Within ML-HSE06, RbSb3H (No. 1) is found to have a static dielectric constant κ of 11.6.
AlSb/MgSe0.8125Te0.1875 on InP(001) was studied in ML-HSE06 + spin-orbit coupling (remark: this method failed a lab check), where its Ec(MgSe0.8125Te0.1875) - Ec(AlSb) equals -0.09 eV.